These calculated values have been blurred a little, so none is exact.

Turning to V_{O}–Mg_{Zn} in GaInO4Zn (P2/m, No. 10, alloy in an ordered configuration), the approximate DFT-HSE06 binding energy (positive if they attract) (Fermi level at mid-gap) amounts to -0.4 eV.
The predicted binding energy (positive if they attract) (Fermi level at mid-gap) for V_{O}–Sn_{Zn} in OZn, using approximate DFT-HSE06, is about 0.34 eV.
The entry for H_{i}–F_{O} in tetragonal O3SrTi (remark: sensitive to the host's soft mode; the perfect host can distort, which the reference lacks) records the approximate DFT-HSE06 binding energy (positive if they attract) (F_O(+1) + H_i(+1) → F_O–H_i(+2)) as about -0.20 eV.
When Si_{In}–S_{P} in InP is treated with approximate DFT-HSE06, the binding energy (positive if they attract) (Fermi level at mid-gap) is about -0.62 eV.
